Estimated by a model fitted to DFT

Formula & Method & Remark & Work of separation [J/m²] \\
\hline
film of LaH$_2$ (111) on TiB$_2$ (0001) & ML-r2SCAN+rVV10 & - & 3.27 \\
Sn (100)/V$_2$C (110) & ML-r2SCAN+rVV10 & this method has passed no lab check, and failed one on pairs that react & 2.73 \\
Tl(0001) on GaPO4(01−12) (berlinite structure) & ML-r2SCAN+rVV10 & this method failed a lab check: a work of adhesion's change between two substrates & 0.34 \\
film of Pt$_2$Ge$_3$ (100) on CoSi (110) & ML-r2SCAN+rVV10 & - & 3.19 \\
I4/mmm TiAl3(001) on Pm-3m MgPd(110) & ML-r2SCAN+rVV10 & - & 2.82 \\
CuAu (101)/MgF$_2$ (110) & ML-r2SCAN+rVV10 & this method failed a lab check: a work of adhesion's change between two substrates & 0.56 \\
film of Cr$_3$Si (100) on YNiBi (100) & ML-r2SCAN+rVV10 & this method failed a lab check: work of separation & 2.94 \\
Cmcm CaAg(001) on P4/nmm NdOCl(001) & ML-r2SCAN+rVV10 & this method failed a lab check: work of separation & 0.55 \\
film of HfIr$_3$ (111) on MgPdF$_6$ (0001) & ML-r2SCAN+rVV10 & this method failed a lab check: work of separation & 3.76 \\
Ti (0001)/NbC (001) & ML-r2SCAN+rVV10 & this method has passed no lab check, and failed one on pairs that react & 4.06 \\
P-3m1 PtTe2(0001) on P42/mnm CrO2(110) & ML-r2SCAN+rVV10 & - & 0.68 \\
film of Cu$_2$ZnSiTe$_4$ (001) on NaMgAs (101) & ML-r2SCAN+rVV10 & - & 0.62 \\
film of K (110) on CaMg$_2$N$_2$ (10$\bar{1}$1) & ML-r2SCAN+rVV10 & this method failed a lab check: work of separation & 0.31 \\
CuZn (110)/V$_2$C (110) & ML-r2SCAN+rVV10 & this method has passed no lab check, and failed one on pairs that react & 3.28 \\
film of Ca (111) on Gd$_3$BiO$_3$ (001) & ML-r2SCAN+rVV10 & this method failed a lab check: work of separation & 1.71 \\
Pm-3n W(100) on Fm-3m LaMg3(110) & ML-r2SCAN+rVV10 & - & 3.14 \\
film of BaAu$_2$P$_4$ (001) on c-BN (110) & ML-r2SCAN+rVV10 & - & 0.58 \\
Fm-3m Rh(100) on P-3m1 Ge2As2Te5(0001) & ML-r2SCAN+rVV10 & this method failed a lab check: work of separation & 2.25 \\
film of PtIn$_2$ (111) on V$_5$Si$_3$ (101) & ML-r2SCAN+rVV10 & - & 2.46 \\
Fd-3m HfW2(100) on P-62m TaN(10-11) & ML-r2SCAN+rVV10 & - & 4.55 \\
film of Mo$_3$Si (111) on Al (111) & ML-r2SCAN+rVV10 & - & 3.9 \\
P6/mmm SrPd5(10-10) on P-3m1 Mg3Sb2(10-11) & ML-r2SCAN+rVV10 & this method failed a lab check: work of separation & 2.59 \\
film of ThTe (111) on InSe (0001) [P6$_3$/mmc] & ML-r2SCAN+rVV10 & this method failed a lab check: work of separation & 2.25 \\
film of YPd$_3$ (100) on Cu (111) & ML-r2SCAN+rVV10 & - & 3.24 \\